Q: What does ML-r2SCAN give for a film of ScRu on H-terminated diamond(111)?
A: The interfacial energy per unit area (γ_int) is 0.4 J m⁻².

Q: What does ML-r2SCAN give for Ti5Te4 on Si(001), with segregated Zr?
A: The interfacial energy per unit area (γ_int) is 0.5 J m⁻².

Q: What does ML-r2SCAN give for Ta2Ni on InAs(001)?
A: The interfacial energy per unit area (γ_int) is 0.6 J m⁻².

Q: What does ML-r2SCAN give for a film of PdTe2 on InGaP2(001)?
A: The interfacial energy per unit area (γ_int) is 0.5 J m⁻².

Q: What does ML-r2SCAN give for a film of Mg2Er on ZnTe(001)?
A: The interfacial energy per unit area (γ_int) is -0.8 J m⁻².

Task: estimate the ML-r2SCAN result for a film of TiGa3 on InAlP2(001).
Answer: interfacial energy per unit area (γ_int) 0.7 J m⁻²

Task: estimate the ML-r2SCAN result for BePd on ZnSe(001).
Answer: interfacial energy per unit area (γ_int) 1.0 J m⁻²

Q: What does ML-r2SCAN give for a film of Os on SiGe(110)?
A: The interfacial energy per unit area (γ_int) is 1.3 J m⁻².

Task: estimate the ML-r2SCAN result for a film of ZrNi3 on InAs(110).
Answer: interfacial energy per unit area (γ_int) 0.8 J m⁻²

Task: estimate the ML-r2SCAN result for TaB on Si(110), with segregated Er.
Answer: interfacial energy per unit area (γ_int) 1.1 J m⁻²

Q: What does ML-r2SCAN give for a film of IrO2 on Si(111)?
A: The interfacial energy per unit area (γ_int) is -5.7 J m⁻².

Q: What does ML-r2SCAN give for a film of HfNi2Ga on CdTe(110)?
A: The interfacial energy per unit area (γ_int) is 0.6 J m⁻².